{"compound": "Te-Ge-Si glass (35 at.% Ge and 5 at.% Si, balance Te)", "method": "an ML model of a learned potential", "density [g/cm³]": 5.19}
{"compound": "amorphous Ga92Pt8 oxynitride with 11% N", "method": "an ML model of a learned potential", "density [g/cm³]": 4.49}
{"compound": "S-Sb-As-Ga glass (30 at.% Sb, 22 at.% As and 15 at.% Ga, balance S)", "method": "an ML model of a learned potential", "density [g/cm³]": 4.69}
{"compound": "SiMgTaON glass (24.4 at.% Si, 8.9 at.% Mg, 3.7 at.% Ta, 55.5 at.% O and 7.6 at.% N)", "method": "an ML model of a learned potential", "density [g/cm³]": 3.13}